Surrogate-model predictions

ML-estimated r2SCAN+rVV10 run on Pnma TiSi(001) on P-4m2 HgCdTe2(100) [zincblende (110)] (remark: this method failed a lab check: work of separation) finished: interface separation energy = 1.26 J/m2
ML-estimated r2SCAN+rVV10 run on β-Co(110)/D8m W5Si3(100) finished: interface separation energy = 3.72 J/m2
ML-estimated r2SCAN+rVV10 run on orthorhombic PdSi(011)/cubic MnS(100) (remark: this method failed a lab check: work of separation) finished: interface separation energy = 1.04 J/m2
ML-estimated r2SCAN+rVV10 run on I4/mcm Mo2B(101) on Pnma K2SO4(001) (remark: this method failed a lab check: work of separation) finished: interface separation energy = 0.73 J/m2
ML-estimated r2SCAN+rVV10 run on orthorhombic CaAg(010)/orthorhombic TlF(100) (remark: this method failed a lab check: work of separation) finished: interface separation energy = 0.57 J/m2
ML-estimated r2SCAN+rVV10 run on InSe(0001) [P-6m2]/hexagonal InN(0001)B finished: interface separation energy = 0.38 J/m2
ML-estimated r2SCAN+rVV10 run on trigonal CaMg2N2(0001)/trigonal La2O2Se(0001) finished: interface separation energy = 0.71 J/m2
ML-estimated r2SCAN+rVV10 run on C2/m Ni3Sn4(001) on F-43m NbFeSb(100) (remark: this method failed a lab check: work of separation) finished: interface separation energy = 2.48 J/m2
ML-estimated r2SCAN+rVV10 run on P6/mmm TaB2(0001) on I-42m Cu2CdSiTe4(103) (remark: this method failed a lab check: work of separation) finished: interface separation energy = 2.76 J/m2
ML-estimated r2SCAN+rVV10 run on cubic TmAu(110)/tetragonal Fe2B(001) finished: interface separation energy = 3.3 J/m2
ML-estimated r2SCAN+rVV10 run on fcc Cu(100)/orthorhombic Sr2SnS4(100) (remark: this method failed a lab check: work of separation) finished: interface separation energy = 0.98 J/m2
ML-estimated r2SCAN+rVV10 run on hexagonal CuS(0001)/t-ZrO2(101) (remark: this method failed a lab check: work of separation) finished: interface separation energy = 1.16 J/m2
ML-estimated r2SCAN+rVV10 run on β-YF3-structured YF3(010)–Ru(0001) interface (remark: this method failed a lab check: a work of adhesion's change between two substrates) finished: work of interfacial separation per unit area = 0.43 J/m2
ML-estimated r2SCAN+rVV10 run on tetragonal Ti2N(110)/hexagonal Ti(10-11) finished: interface separation energy = 4.45 J/m2
ML-estimated r2SCAN+rVV10 run on R-3m PtCoO2(0001) on P4/nmm ZrS(001) finished: interface separation energy = 3.35 J/m2
ML-estimated r2SCAN+rVV10 run on body-centered cubic Na(110)/orthorhombic FeAl6(111) finished: interface separation energy = 1.04 J/m2
ML-estimated r2SCAN+rVV10 run on body-centered cubic Na(100)/monoclinic BaBiO3(010) (remark: this method failed a lab check: work of separation) finished: interface separation energy = 1.72 J/m2
ML-estimated r2SCAN+rVV10 run on Pm-3m YMg(100) on Pnma GdGaO3(001) (remark: this method failed a lab check: work of separation) finished: interface separation energy = 2.7 J/m2
ML-estimated r2SCAN+rVV10 run on B1 ThSe(100)/matlockite-type CaHBr(001) (remark: this method failed a lab check: work of separation) finished: interface separation energy = 0.3 J/m2
ML-estimated r2SCAN+rVV10 run on rock salt-structured SrO(110)–Ta(110) interface (remark: this method failed a lab check: a work of adhesion's change between two substrates) finished: work of interfacial separation per unit area = 2.26 J/m2
ML-estimated r2SCAN+rVV10 run on F-43m BeSe(100) on C2221 Y3TaO7(010) finished: interface separation energy = 1.51 J/m2
ML-estimated r2SCAN+rVV10 run on tetragonal Y2BiO2(101)/trigonal La2O3(0001) (remark: this method failed a lab check: work of separation) finished: interface separation energy = 1.25 J/m2
ML-estimated r2SCAN+rVV10 run on tetragonal Fe2B(001)/monoclinic Gd3BiO3(001) (remark: this method failed a lab check: work of separation) finished: interface separation energy = 1.9 J/m2
ML-estimated r2SCAN+rVV10 run on tetragonal ZnCN2(110)/orthorhombic KAuO2(011) finished: interface separation energy = 0.52 J/m2